Surrogate-model predictions

| formula | space group | case | method | remark | result |
|---|---|---|---|---|---|
| CuAu-I ordered InGaAs2 | P-4m2 | nearest-neighbor pair of Sn replacing an In atom and Na in place of one Ga atom, an ordered alloy | ML-HSE06 | shallow levels aren't counted | 0/-1 thermodynamic level below the CBM 0.61 eV |
| fluorite CeO2 | - | first-neighbour pair formed by Sn substituting for Ce and C occupying one O site | ML-HSE06 | shallow levels aren't counted | distance of the +6/+4 level below the conduction band 1.89 eV |
| zinc-blende InP | - | complex of Be substituting for In and Ca at an In site | ML-predicted HSE06 | shallow levels aren't counted | transition level below conduction band (0/-2) 1.11 eV |
| wurtzite AlN | - | Fe_Al-Mn_Al pair | estimated HSE06 | shallow levels aren't counted | +1/0 thermodynamic level below the CBM 4.29 eV |
| zinc-blende ZnS | - | extra, interstitial beryllium atom beside hafnium substituting for zinc | ML-estimated HSE06 | shallow levels aren't counted | depth of the +2/+1 level below the CBM 0.88 eV |
| rock-salt MgO | - | complex of a C_O substitution and the magnesium vacancy | surrogate HSE06 | shallow levels aren't counted | depth of the +1/0 level below the CBM 3.82 eV |
| zinc-blende ZnSe | - | F at an interstitial site next to W occupying one Zn site | estimated HSE06 | shallow levels aren't counted | energy of the +1/0 transition below the conduction band bottom 0.92 eV |
| 2H-WSe2 | P63/mmc | Nb-on-W substitution paired with Ni at an interstitial site at nearest-neighbour distance | ML-estimated HSE06 | shallow levels aren't counted | CBM-referenced depth of ε(0/-1) 0.22 eV |
| α-Al2O3 | R-3c | complex of substitutional P on the Al site and a single Y atom replacing Al at nearest-neighbour separation | ML-HSE06 | shallow levels aren't counted | charge transition level (0/-2) below the conduction band minimum 2.07 eV |
| bixbyite In2O3 | - | Br_O-Li_i pair | surrogate HSE06 | shallow levels aren't counted | +4/+2 thermodynamic level below the CBM 2.5 eV |
| diamond cubic Si | - | interstitial K atom next to Ru at a site normally held by Si | ML-estimated HSE06 | shallow levels aren't counted | +2/+1 level below the conduction band minimum 0.77 eV |
| rutile SnO2 | P42/mnm | 1NN complex of a single C atom replacing O with Ga occupying one Sn site | estimated HSE06 | shallow levels aren't counted | transition level below conduction band (+3/+1) 0.79 eV |
| zircon, ZrSiO4 | - | V_O defect as a nearest neighbour of Li occupying one Zr site | surrogate HSE06 | shallow levels aren't counted | ε(+2/+1) measured down from the conduction band edge 6.15 eV |
| wurtzite GaN | - | interstitial vanadium atom next to a Li-on-Ga substitution | ML-hybrid DFT (HSE06) | shallow levels aren't counted | (2+/+) level's depth below the conduction band minimum 2.87 eV |
| anatase TiO2 | I41/amd | Ca_Ti-H_i complex | estimated HSE06 | shallow levels aren't counted | +1/-1 transition level relative to the CBM (downward) 2.47 eV |
| hexagonal La2O3 | - | 1NN complex of one Be atom in place of a host La atom with C at an interstitial site | surrogate HSE06 | shallow levels aren't counted | transition level below conduction band (+4/+3) 5.02 eV |
| alpha-quartz SiO2 | - | Li_i interstitial next to a silicon atom at an interstitial site | ML-predicted HSE06 | shallow levels aren't counted | ε(+1/0) measured down from the conduction band edge 2.91 eV |